Output of a DFT surrogate for materials that may not exist (not calculations).

With ML-r²SCAN+rVV10, we obtain for amorphous 59.2SiO$_2$-15.5Ta$_2$O$_5$-14.8Sc$_2$O$_3$-10.6Al$_2$O$_3$ (mol%) (remark: a learned potential made the glass) a density of 4.06 g/cm³. Calculations on amorphous 91.3TeO$_2$-8.7La$_2$O$_3$ (mol%) with ML-r²SCAN+rVV10 (remark: a learned potential made the glass) yield a density of 5.60 g/cm³. With ML-r2SCAN, we obtain for MgGa$_2$Zr$_7$N$_{11}$ in P$\bar{1}$, #2 an estimated band gap of 0.00 eV. Calculations on the (001) surface of Ti4PdAl5 in P4/mmm with ML-r2SCAN yield a work function of 4.34 eV.